Values estimated by a neural network for possibly hypothetical materials (not calculations).

At the ML-r2SCAN with HSE06 band edges level, the MnCoSi/InP(100) interface (remark: this method failed a lab check) shows a Schottky barrier to the conduction band of 0.31 eV. According to ML-DFT-r2SCAN, Ag on β-Ga2O3(-201) has an interface energy E_int of 1.50 J/m². At the ML-r2SCAN+rVV10 with HSE06 band edges level, a R-3m LiRhO2(0001)/Pa-3 PtP2(100) stack shows a valence band lineup (film measured from the substrate) of -0.23 eV. According to ML-DFT-r2SCAN, V6InMo intermetallic (space group P-6m2) has a B0 of 162 GPa. According to ML-DFT-r2SCAN, glassy Al0.6Ti0.28Ga0.12O1.64 (remark: a learned potential made the glass) has a ΔEf of -3.00 eV/atom. At the ML-DFT-r2SCAN level, Li3S2 (lithium sulfide) (space group R-3) (at 300 K) shows a lattice thermal conductivity κ_pure of isotopically pure material of 2.88 W/(m K). According to ML-DFT-r2SCAN, Mn in Co at 550 K has a grain-boundary segregation free energy ΔG_seg of -0.25 eV. At the ML-r2SCAN+rVV10 level, glassy Al87N13 (2.430 g/cm3) (remark: a learned potential made the glass) shows an energy of formation of -0.12 eV/atom. According to ML-PBEsol with spin–orbit coupling, LiBi2Te4 (lithium bismuth telluride) (space group R-3m) has a ρ(300 K) of 106 μΩ·cm. At the ML-DFT-r2SCAN level, Mg3Co2O7 (space group P2/c) shows a predicted VBM–CBM gap of 0.40 eV. At the ML-DFT-r2SCAN level, Nb2YbAs5O15 (space group I4_1/amd) shows an ε∞ of 4.11. At the ML-DFT-r2SCAN level, the Ru2P/Si(100) interface, with interfacial Pt shows an interface energy E_int of -0.11 J/m². At the ML-r2SCAN with HSE06 band edges level, a vacant As site (VAs) in Mn11As4Te5 (space group Cmme) (in the growth that favours it most) (remark: further charges may be stable) shows a formation energy with the Fermi level at midgap of 2.22 eV. At the ML-DFT-HSE06 level, Bi2Ge2O7 (space group P2_1/c) shows a predicted VBM–CBM gap of 4.15 eV. According to ML-DFT-r2SCAN, the Nb2AlC/c-BN(110) interface has an interface energy E_int of 2.76 J/m². According to ML-DFT-r2SCAN, the (110) surface of Ce3Pd3Sb4 (space group I-43d) (from the bulk band edges) has a valence band maximum below the vacuum level of 4.46 eV. According to ML-DFT-r2SCAN, Zr2CoAl3 intermetallic (space group I-4m2) has a ρ(300 K) of 60 μΩ·cm. According to ML-r2SCAN+rVV10, amorphous Si67Ca26B7 oxynitride with 56% N (remark: a learned potential made the glass) has a Young's modulus of elasticity of 123 GPa. According to ML-DFT-r2SCAN, SrTaOF5 (space group Pmmn) has an ion-clamped dielectric constant (r²SCAN) of 2.54. According to ML-DFT-r2SCAN, amorphous Ir47B30Ni10Fe13 (remark: a learned potential made the glass) has a dens. of 14.32 g cm⁻³. At the ML-DFT-r2SCAN level, ScV4Ga7Ru2W3 (space group P-3c1) shows a Drude plasma energy ħΩ_p of 2.32 eV. At the ML-DFT-r2SCAN level, glassy Ta0.46B0.29Al0.25OxNy (N/(N+O) = 0.15) (remark: a learned potential made the glass) shows an εs of 12.0. According to ML-r2SCAN+U, Zn2CoZrO6 (space group P21/c) has a shear modulus G of 84 GPa. At the ML-DFT-HSE06 level, substitutional Ge on the Ga site (GeGa) in GaCdSbSe (space group R3m) (remark: further charges may be stable) shows an E(1+/0) - E_VBM of 0.98 eV.